Estimates, from a fitted model

LiBaSbTe1.8S1.2; ML-estimated band gap; 1.15 eV